Wherever a method is named below, the value is a machine-learned estimate of what it would give, not a calculation or measurement. Some random noise has been added.

If you need the interfacial work of separation (both surfaces relaxed, impurity retained by the one that binds it more strongly) for a layer of Au(111) on a substrate of rhombohedral trifluoride-type AlF3(01-12) with C at 8.3 atoms per nm² sandwiched between them (remark: not checked against measurements), estimated r2SCAN gives 0.21 J/m².
[estimated r2SCAN] The segregation energy per atom (most stable interface position minus a position inside the semiconductor) for an interstitial H atom located at the SiGe(001)/Hf boundary (remark: an idealized interface) is -1.24 eV.
Our estimated HSE06 estimate of the complex binding energy (sum of the two neutral formation energies minus that of the neutral pair) for Ru on the W sublattice immediately neighbouring a single Mn atom replacing W in WSe2 (P63/mmc) is 0.9 eV.
When RuAl(110) on rock salt-type TiC(001) with an amount of N equivalent to 0.33 ML trapped beneath the film (remark: this method has passed no lab check, and failed one on pairs that react) is treated with estimated r2SCAN+rVV10, the work of separation after relaxation is 3.1 J/m2.
With exchange and correlation described by estimated r2SCAN+rVV10, the work of separation for RuB2(210) (ruthenium diboride structure) covered first with 2/3 ML of S and then with In(101) (remark: this method has passed no lab check, and failed one on pairs that react) is 0.7 J/m².
Within estimated r2SCAN, the segregation energy (final minus initial energy as the dopant leaves the semiconductor interior for the best interface site) for interstitial Ti located at the Si(111)/Yb3Ge5 boundary (remark: an idealized interface) comes to -0.8 eV.
For the Ga(010)/NiSi2(110) (fluorite structure) junction incorporating O at an areal density of 5.9 nm^-2 (remark: not checked against measurements), the relaxed work of adhesion expected from estimated r2SCAN is about 1.13 J/m2.
When an extra Li atom between lattice sites at the interface between Sn (white tin) and Ge(111) (remark: an idealized interface) is treated with estimated r2SCAN, the segregation energy (minimum dopant energy over interface sites minus its energy within the semiconductor) is -0.6 eV.
Estimated r2SCAN puts the segregation energy per atom (most stable interface position minus a position inside the semiconductor) for one Au atom in an interstitial position at the plane of contact between OsO2 (relaxed from COD 9007542) and SiGe(001) (remark: an idealized interface) at about -2.87 eV.
For the best-site segregation energy for interstitial Pd at an interface site in the CoSi/Si(111) stack (remark: an idealized interface), the estimated r2SCAN value is about -1.75 eV.
Evaluating the relaxed separation energy per unit area for Al(001) on C40-type TaSi2(11-21) with 1/4 ML of B where the two meet (remark: this method has passed no lab check, and failed one on pairs that react) with estimated r2SCAN+rVV10 gives 2.4 J/m2.
For the segregation energy for the Bi-on-Si substitution located at the SiGe(001)/Sr5Ge3 boundary (remark: an idealized interface), the estimated r2SCAN value is about -0.9 eV.
Applied to the amorphous Hf2La2O7/Si(001) heterointerface hosting substitutional Ga on the Si site (remark: an idealized interface; a learned potential made the glass), estimated r2SCAN gives the bulk-to-interface segregation energy as 0.00 eV.
The entry for the EuSi2/Ge(110) interface with N at a site normally held by Ge (remark: an idealized interface) records the estimated r2SCAN minimum segregation energy (interface minus semiconductor interior, at the most favourable site) as about -4.3 eV.
Checked the estimated r2SCAN interfacial dopant segregation energy for PtGa2 on Si(111) with S occupying one Si site at the interface (remark: an idealized interface) and got -1.9 eV.
The short answer is that the estimated HSE06 overall cluster binding energy (all species neutral, positive when more stable than the fully separated parts) for a cluster of one Sb and three Ga substituted next to a vacancy in germanium is 3.3 eV.
In estimated HSE06, the interstitial detachment energy (cost of moving the added interstitial far from the cluster, all species neutral) associated with Sc at an interstitial site added to a cluster of one In substituted next to a vacancy in silicon is 2.7 eV.
